Within ML-HSE, CsRbAgP (C2/m) is found to have an electronic permittivity of 5.7.
Within ML-HSE06, on the structure from r²SCAN+U, BaCo(SeO4)2 (C2/m) is found to have an electronic permittivity of 2.9.
SrGaO(LaO3) (Pccn) was studied in ML-HSE, where its electronic permittivity equals 3.7.
Cu10NiAg6F28 (P-4m2) was studied in ML-HSE, where its electronic permittivity equals 2.7.
AgBC4N4 (P-43m) was studied in ML-r²SCAN, where its electronic permittivity by r2SCAN equals 2.4.
Rb4Ba4V2PdSe5S4 (Cc) was studied in ML-r²SCAN, where its electronic permittivity by r2SCAN equals 5.2.
Li7TlV2Te3Mo2O24 (P-1) was studied in ML-r²SCAN, where its electronic permittivity by r2SCAN equals 3.8.
Within ML-HSE, NaHo2OsO6 (P21/c) is found to have an electronic permittivity of 4.3.
Gd2Si2O7 (Cmc21) was studied in ML-r²SCAN and HSE06, where its electronic permittivity equals 3.3.
Within ML-r²SCAN and PBEsol+U, BaNaCa2AlHgS6 (Pc) is found to have an electronic permittivity of 5.2.
Tl2MnGeTe4 (I-42m) was studied in ML-r²SCAN+rVV10 and PBEsol+U, where its electronic permittivity equals 14.
Ti3Sn2V(PO4)6 (R3) was studied in ML-r²SCAN, where its electronic permittivity by r2SCAN equals 4.1.
Within ML-HSE, C11H11N5O7 (P-1) is found to have an electronic permittivity of 3.0.
Within ML-HSE, BaZn3O4 (Amm2) is found to have an electronic permittivity of 3.8.
Within ML-r²SCAN, NaVS3 (R3c) is found to have an electronic permittivity by r2SCAN of 12.
NaTaO3 (R-3) was studied in ML-r²SCAN, where its electronic permittivity by r2SCAN equals 3.5.
Within ML-r²SCAN, Li2CaPbV2O8 (P-4) is found to have an electronic permittivity by r2SCAN of 4.0.
Within ML-r²SCAN, Rb4Be2SnGeTe8 (P1) is found to have an electronic permittivity by r2SCAN of 5.8.
Within ML-r²SCANh, Cu2MgZrO4 (P2/m) is found to have an electronic permittivity of 4.6.
ZnBe2Te3 (Cc) was studied in ML-HSE, where its electronic permittivity equals 7.0.
Within ML-r²SCAN, Cs2AgVS4 (Fddd) is found to have an electronic permittivity by r2SCAN of 4.1.
In4TiO8 (C2221) was studied in ML-r²SCAN, where its electronic permittivity equals 4.6.
La(HCO2)3 (R3m) was studied in ML-r²SCAN, where its electronic permittivity by r2SCAN equals 2.9.
Rb2NaZnGa3Te7 (Ama2) was studied in ML-HSE, where its electronic permittivity equals 6.1.